ML estimates for possibly hypothetical materials.

crystal & symmetry & case & method & remark & result \\
\hline
Y2Pd3 intermetallic & P21/m & (20-1)-oriented surface & ML-r²SCAN & - & workfunction 3.45 eV \\
strontium manganese oxide (Sr2Mn2O5) & C2/c & - & ML-r2SCAN+U & - & estimated VBM–CBM gap 1.83 eV \\
potassium sodium aluminum telluride (KNaAl2Te4) & P-4m2 & - & ML-r2SCAN+rVV10 & - & estimated VBM–CBM gap 1.38 eV \\
barium indium phosphide (Ba2In5P5) & Pnma & - & ML-r2SCAN+rVV10 & - & formation enthalpy -0.70 eV per atom \\
gadolinium tungsten oxide (Gd2W2O9) & P-1 & - & ML-r²SCAN & - & effective mass of holes 6.4 mₑ \\
Ca4P2O(001) (I4/mmm) covered by CoSn2(100) (I4/mcm) & - & - & ML-r2SCAN+rVV10 & this method failed a lab check & work of separation (WoS) 0.90 J m-2 \\
molybdenum oxide (Mo5O12) & Ia-3d & (100)-oriented surface & ML-r²SCAN & - & valence band maximum below the vacuum level 5.82 eV \\
Mn7Rh9 intermetallic & I4/mmm & - & ML-r²SCAN & - & average linear thermal expansion coefficient at 300 K 10.6 ppm/K \\